gallosilicate bromide sodalite (Ga3Na4Si3O12Br)
functional: ML-HSE06
reflectivity below the band gap: 0.0436

monoclinic AlZnHf4 in C2/m, no. 12
functional: ML-r²SCAN
B/G ratio: 1.87

orthorhombic CoY2CaO5 in Pnma, no. 62
functional: ML-r²SCAN+U
predicted direct band gap: 2.97 eV

Ba24Cu9PdRh2 in C2/m
functional: ML-r²SCAN
smallest principal plasma frequency: 1.39 eV

trigonal Cr2KRb3O8 in P-3m1, no. 164
functional: ML-r²SCAN shifted to the HSE06 gap
Abbe number: 22.1

monoclinic TmLiKF5 in P21/c, no. 14, calculated at 300 K
functional: ML-r²SCAN
cutoff frequency for 90% of the phonon heat transport: 139 cm-1

orthorhombic Au3PtY2 in Fmmm, no. 69
functional: ML-r²SCAN
interband part of Im ε(ω) at a photon energy of 1 eV: 23.4

orthorhombic CaSrSi in Pnma, no. 62
functional: ML-r²SCAN
calculated density: 2.84 g/cm^3

Sc2HfOs3 in Cmmm
functional: ML-r²SCAN
optical reflectivity R at 633 nm: 38.8 %

monoclinic Al2Te5 in C2/m, no. 12, Sb(Te)
functional: ML-r²SCAN+rVV10 with HSE06 band edges
remark: further charges may be stable
(0/1-) defect level below the bottom of the conduction band: 0.64 eV

amorphous Ge34W23Se43
functional: ML-r²SCAN+rVV10
remark: a learned potential made the glass
mean coordination number: 4.9

cubic Fe3MgSe4 in P-43m, no. 215
functional: ML-r²SCAN
hole polaron effective mass: 2.71 m_0

monoclinic CeYRb2Te4 in P2/m, no. 10
functional: ML-r²SCAN+rVV10 shifted to the HSE06 gap
RI (long-wavelength limit): 2.26

K2S3 in Cmc21
functional: ML-r²SCAN+rVV10 and r²SCAN
maximum shear piezoelectric coefficient d: 10.7 pC/N

orthorhombic SnCaGe in Cmcm, no. 63
functional: ML-r²SCAN
B/G ratio: 1.88

Y2Ni2Te7Ge in P-42m
functional: ML-r²SCAN
optical reflectivity R at 550 nm: 39.1 %